Values estimated by a neural network for possibly hypothetical materials (not calculations):

formula  space group  case  functional  remark  transition level above valence band (+1/0) [eV]
triclinic SnPO3Cl3  P-1, no. 2  Li replacing Cl  ML-DD-RSH-CAM  further charges may be stable  4.20
triclinic BaY2Si2O7F2  P-1, no. 2  Zr replacing Y  ML-r2SCAN with HSE06 band edges  further charges may be stable  5.10
orthorhombic V2O5  Pmmn, no. 59  F replacing O  ML-r2SCAN+rVV10 with HSE06 band edges  further charges may be stable  2.50
hexagonal BiScIrO6  P-6c2, no. 188  Ce replacing Bi  ML-r2SCAN with HSE06 band edges  further charges may be stable  0.80
orthorhombic ZnGaON  Pca2_1, no. 29  Ho replacing Zn  ML-r2SCAN with HSE06 band edges  further charges may be stable; 4f levels left out  2.66
hexagonal Ba4Nb2O9  P6_3/m, no. 176  I replacing O  ML-DFT-HSE06  further charges may be stable  3.73
BiMg2Sc3S8  R-3m  interstitial H  ML-DFT-HSE06  further charges may be stable  1.89
AlSb  P63mc  Si on Al's site  ML-r2SCAN+rVV10 with HSE06 band edges  further charges may be stable  1.27
rhombohedral Ra4Mg2Zr3TiO14  R-3m, no. 166  Sb replacing Ti  ML-r2SCAN with HSE06 band edges  further charges may be stable  3.80
orthorhombic La2MgZnTe5  Cmc2_1, no. 36  Zr replacing La  ML-DFT-HSE06  further charges may be stable  0.96
monoclinic Bi30Te7S40  P2_1/m, no. 11  Te antisite on the Bi site  ML-DFT-HSE06  further charges may be stable  0.96
monoclinic Ho2Si2O7  C2/c, no. 15  Ho antisite on the Si site  ML-DFT-HSE06  further charges may be stable; 4f levels left out  0.47
cubic RhSbSe  P2_13, no. 198  As replacing Se  ML-DD-RSH-CAM  further charges may be stable  0.05
orthorhombic Sb2O5  P2_12_12_1, no. 19  Li interstitial  ML-DFT-HSE06  further charges may be stable  2.93
tetragonal CuInS2  I-42d, no. 122  Sn replacing In  ML-DD-RSH-CAM  further charges may be stable  1.66
trigonal MgCd7O8  P3m1, no. 156  Li interstitial  ML-DD-RSH-CAM  further charges may be stable  2.29
trigonal TlGaMo2O8  P-3m1, no. 164  Nb replacing Mo  ML-DFT-HSE06  further charges may be stable  0.99
monoclinic Cu2Ga2Se3S  C2, no. 5  Eu replacing Cu  ML-DFT-HSE06  further charges may be stable  1.56
monoclinic PdSeO3  C2/m, no. 12  H interstitial  ML-DFT-HSE06  further charges may be stable  1.46
orthorhombic Cu2CdGeSe2S2  Fmm2, no. 42  N replacing Ge  ML-r2SCAN with HSE06 band edges  further charges may be stable  0.70
orthorhombic Zn2SiO4  Pnma, no. 62  Al replacing Zn  ML-DFT-HSE06  further charges may be stable  4.66
kesterite AgCuZnSnSe4  -  Sr replacing Ag  ML-DD-RSH-CAM  further charges may be stable  1.01
scheelite-type KIO4  -  H interstitial  ML-r2SCAN with HSE06 band edges  further charges may be stable  2.92
TeSe5  C2  F on Se's site  ML-DFT-HSE06  further charges may be stable  0.43